Output of a DFT surrogate for known or invented materials:

[ML-r2SCAN] HfMgCP in P63mc: reflectance at 633 nm = 44.5 %
[ML-r2SCAN] CuIr2Pt2 in Fddd, no. 70: reflectance at 633 nm = 74.2 %
[ML-r2SCAN] Mn4Pr3Si4 in Immm, no. 71: reflectance at 633 nm = 46.6 %
[ML-r2SCAN] Y3Mg3Li2Ag in P-62m: reflectance at 633 nm = 65.3 %
[ML-r2SCAN] Sr2RhGe in P21/m, no. 11: reflectance at 633 nm = 49.3 %
[ML-r2SCAN] Cu5InSi in P4/mmm, no. 123: reflectance at 633 nm = 71.3 %
[ML-r2SCAN] Ti2Sc2Ge in Immm, no. 71: reflectance at 633 nm = 52.9 %
[ML-r2SCAN] SrLa8Cu5SnW2 in R3m, no. 160: reflectance at 633 nm = 56.5 %
[ML-r2SCAN] LaSrPd2Zn2 in P-3m1: reflectance at 633 nm = 61.4 %
[ML-r2SCAN] Ti4RhN2 in Cmcm, no. 63: reflectance at 633 nm = 54.5 %
[ML-r2SCAN] CaMg2PdCr4 in R-3m: reflectance at 633 nm = 52.7 %
[ML-r2SCAN] TaCu5Au4 in P4/mmm, no. 123: reflectance at 633 nm = 69.0 %